Q: What does ML-DFT (r2SCAN) give for La3GaSn12 in No. 123?
A: The sunlight absorbed by an opaque piece is 22.3 %.

Q: What does ML-DFT (r2SCAN) give for Pd2PtZn in R-3m?
A: The sunlight absorbed by an opaque piece is 30.4 %.

Q: What does ML-DFT (r2SCAN) give for SiHfPtCu in No. 216?
A: The sunlight absorbed by an opaque piece is 48.5 %.

Task: estimate the ML-r2SCAN+rVV10 result for LaAu2As in No. 194.
Answer: sunlight absorbed by an opaque piece 50.2 %

Q: What does ML-DFT (r2SCAN) give for Ag12GeSi3 in No. 123?
A: The sunlight absorbed by an opaque piece is 20.6 %.

Task: estimate the ML-DFT (r2SCAN) result for Zr2Nb3Ga3CoPt9 in No. 129.
Answer: sunlight absorbed by an opaque piece 42.7 %

Task: estimate the ML-DFT (r2SCAN) result for Nb2PtC in Cmcm.
Answer: sunlight absorbed by an opaque piece 40.6 %

Task: estimate the ML-DFT (r2SCAN) result for BaTi9Nb3SnGe7 in No. 6.
Answer: sunlight absorbed by an opaque piece 46.6 %

Task: estimate the ML-DFT (r2SCAN) result for Nb3InN in No. 12.
Answer: sunlight absorbed by an opaque piece 42.4 %

Q: What does ML-DFT (r2SCAN) give for YHf5Rh6 in No. 65?
A: The sunlight absorbed by an opaque piece is 41.0 %.

Task: estimate the ML-DFT (r2SCAN) result for La24Ta2CuGe15Rh3 in No. 8.
Answer: sunlight absorbed by an opaque piece 48.7 %

Task: estimate the ML-DFT (r2SCAN) result for Ag4Sn3Ge7Pt5 in No. 6.
Answer: sunlight absorbed by an opaque piece 37.2 %

Task: estimate the ML-DFT (r2SCAN) result for Zn4In2Ge2Au in No. 123.
Answer: sunlight absorbed by an opaque piece 18.9 %

Task: estimate the ML-DFT (r2SCAN) result for ZnSnGa2 in P21/m.
Answer: sunlight absorbed by an opaque piece 15.5 %

Task: estimate the ML-DFT (r2SCAN) result for UIr2 in No. 194.
Answer: sunlight absorbed by an opaque piece 37.8 %

Q: What does ML-DFT (r2SCAN) give for Mg2Ag3Hg9Sb2 in No. 166?
A: The sunlight absorbed by an opaque piece is 28.5 %.